# Values estimated by a neural network

crystal, symmetry, functional, predicted dE_g^dir/d ln V [eV]
Zr3Pt3As4, I-43d, ML-r2SCAN meta-GGA, -1.63